Values estimated by a neural network (not simulated directly):

According to ML-r²SCAN, MgO16Ru47 (Cm) has an abs(P(EF)) of 1.9 %.
At the ML-r²SCAN level, Pb3ZrTi2O9 (Cm) shows a hole polaron binding energy of 117 meV.